KAlSe2 (space group I4/mcm, #140), (101) facet, from the bulk band edges
functional: ML-HSE06
ionization potential: 5.79 eV